{"compound": "Ca2Zn2P3", "space_group": "C2/m, No. 12", "system": "(310) facet, from the bulk band edges", "method": "ML-DFT (r2SCAN)", "electron affinity (EA) [eV]": 3.0}
{"compound": "Sr2La2ZnW2O12", "space_group": "R-3, No. 148", "system": "(21-34) facet, from the bulk band edges", "method": "ML-DFT (r2SCAN)", "electron affinity (EA) [eV]": 3.0}
{"compound": "CdNiF5", "space_group": "P2_1/c, No. 14", "system": "(001) facet, from the bulk band edges", "method": "ML-r²SCAN+U", "electron affinity (EA) [eV]": 7.4}
{"compound": "GaSe2", "space_group": "C2/m", "system": "(201) surface, from the bulk band edges", "method": "ML-hybrid DFT (HSE06)", "electron affinity (EA) [eV]": 4.7}
{"compound": "LiBrO2F2", "space_group": "Cmcm", "system": "(010) surface, from the bulk band edges", "method": "ML-hybrid DFT (HSE06)", "electron affinity (EA) [eV]": 4.0}
{"compound": "BeCdGe2P4", "space_group": "I-4", "system": "(001) surface, from the bulk band edges", "method": "ML-hybrid DFT (HSE06)", "electron affinity (EA) [eV]": 4.0}
{"compound": "BaCr2VO6", "space_group": "C2/m, No. 12", "system": "(131) facet, from the bulk band edges", "method": "ML-hybrid DFT (HSE06)", "electron affinity (EA) [eV]": 2.7}
{"compound": "Cu2AlSi4O11(OH)", "space_group": "P1", "system": "(11-1) surface, from the bulk band edges", "method": "ML-r²SCAN+U", "electron affinity (EA) [eV]": 5.4}
{"compound": "KAuF4", "space_group": "I4/mcm", "system": "(211) surface, from the bulk band edges", "method": "ML-hybrid DFT (HSE06)", "electron affinity (EA) [eV]": 4.8}
{"compound": "Ba2SnSiAs4", "space_group": "I-4, No. 82", "system": "(001) facet, from the bulk band edges", "method": "ML-DFT (r2SCAN)", "electron affinity (EA) [eV]": 3.4}
{"compound": "BaAs", "space_group": "P-62m, No. 189", "system": "(10-10) facet, from the bulk band edges", "method": "ML-r²SCAN+rVV10", "electron affinity (EA) [eV]": 2.4}
{"compound": "ZnB9As", "space_group": "R-3m, No. 166", "system": "(10-11) facet, from the bulk band edges", "method": "ML-DFT (r2SCAN)", "electron affinity (EA) [eV]": 3.9}
{"compound": "AgNb2F12", "space_group": "P-1, No. 2", "system": "(101) facet, from the bulk band edges", "method": "ML-r²SCAN+rVV10", "electron affinity (EA) [eV]": 7.9}
{"compound": "CsHg2Br5", "space_group": "P2_1/m, No. 11", "system": "(100) facet, from the bulk band edges", "method": "ML-hybrid DFT (HSE06)", "electron affinity (EA) [eV]": 4.0}
{"compound": "GaVO4", "space_group": "P3_121, No. 152", "system": "(11-20) facet, from the bulk band edges", "method": "ML-DFT (r2SCAN)", "electron affinity (EA) [eV]": 4.9}
{"compound": "Sr2CuSeO6", "space_group": "P-1", "system": "(010) surface, from the bulk band edges", "method": "ML-DFT (r2SCAN)", "electron affinity (EA) [eV]": 4.5}
{"compound": "SiSe2", "space_group": "P21/c", "system": "(110) surface, from the bulk band edges", "method": "ML-hybrid DFT (HSE06)", "electron affinity (EA) [eV]": 3.4}
{"compound": "Ba2Cu(AsO4)2", "space_group": "C2/m", "system": "(001) surface, from the bulk band edges", "method": "ML-DFT (r2SCAN)", "electron affinity (EA) [eV]": 4.0}
{"compound": "Ba8PtC2O14", "space_group": "C2, No. 5", "system": "(001) facet, from the bulk band edges", "method": "ML-hybrid DFT (HSE06)", "electron affinity (EA) [eV]": -0.1}
{"compound": "Co2OF3", "space_group": "Imma, No. 74", "system": "(110) facet, from the bulk band edges", "method": "ML-hybrid DFT (HSE06)", "electron affinity (EA) [eV]": 5.6}
{"compound": "Cs2GeMo3O8", "space_group": "P6_3mc, No. 186", "system": "(10-10) facet, from the bulk band edges", "method": "ML-hybrid DFT (HSE06)", "electron affinity (EA) [eV]": 1.8}
{"compound": "AgZn2AlSe4", "space_group": "I-42m", "system": "(101) surface, from the bulk band edges", "method": "ML-hybrid DFT (HSE06)", "electron affinity (EA) [eV]": 4.0}
{"compound": "SrBa3O7", "space_group": "Pnma", "system": "(110) surface, from the bulk band edges", "method": "ML-hybrid DFT (HSE06)", "electron affinity (EA) [eV]": 0.1}
{"compound": "BeZnSi2Ag4Te8", "space_group": "P31m, No. 157", "system": "(10-10) facet, from the bulk band edges", "method": "ML-r²SCAN+rVV10", "electron affinity (EA) [eV]": 4.6}
{"compound": "Ba2CaGeSe4", "space_group": "P2/m, No. 10", "system": "(111) facet, from the bulk band edges", "method": "ML-hybrid DFT (HSE06)", "electron affinity (EA) [eV]": 2.1}
{"compound": "Li3PSe4", "space_group": "Pmn21", "system": "(001) surface, from the bulk band edges", "method": "ML-DFT (r2SCAN)", "electron affinity (EA) [eV]": 3.6}
{"compound": "Cs5S2F", "space_group": "C2/c, No. 15", "system": "(001) facet, from the bulk band edges", "method": "ML-hybrid DFT (HSE06)", "electron affinity (EA) [eV]": 0.2}
{"compound": "LaP4", "space_group": "P-1", "system": "(10-1) surface, from the bulk band edges", "method": "ML-hybrid DFT (HSE06)", "electron affinity (EA) [eV]": 3.9}
{"compound": "Ba4GeAl2Se6F4", "space_group": "Cmce, No. 64", "system": "(001) facet, from the bulk band edges", "method": "ML-hybrid DFT (HSE06)", "electron affinity (EA) [eV]": 2.5}
{"compound": "Mg4Nb2O9", "space_group": "P-3c1", "system": "(0001) surface, from the bulk band edges", "method": "ML-hybrid DFT (HSE06)", "electron affinity (EA) [eV]": 1.1}
{"compound": "SrNaSF", "space_group": "P4/nmm, No. 129", "system": "(001) facet, from the bulk band edges", "method": "ML-DFT (r2SCAN)", "electron affinity (EA) [eV]": 0.9}
{"compound": "SrIn2SiAs4", "space_group": "I-42m, No. 121", "system": "(101) facet, from the bulk band edges", "method": "ML-r²SCAN+rVV10", "electron affinity (EA) [eV]": 3.4}